Output of a DFT surrogate

Compound	Functional	Remark	Young's modulus [GPa]
amorphous Ti47Al27Bi26 oxide	ML-r²SCAN+rVV10	a learned potential made the glass	100
amorphous Bi62Zr26Ba12 oxide	ML-r²SCAN+rVV10	a learned potential made the glass	50.7
amorphous Ni76Mg24 oxide	ML-r²SCAN+rVV10	a learned potential made the glass	110
a-Hf0.4Al0.4La0.2O0.94N0.51	ML-r²SCAN+rVV10	a learned potential made the glass	132
amorphous Ge35Sb44Se16S5	ML-r²SCAN+rVV10	a learned potential made the glass	37.2
a-SiO2–B2O3–ZnO (82.5 mol% SiO2, 5.8 mol% B2O3, 11.6 mol% ZnO)	ML-r²SCAN+rVV10	a learned potential made the glass	56
Ca45Ti41Fe14 amorphous alloy (at.%)	ML-r²SCAN	a learned potential made the glass; the modulus is about 15% above a fully relaxed glass's	29.8
amorphous Sb55Se45	ML-r²SCAN+rVV10	a learned potential made the glass	23.2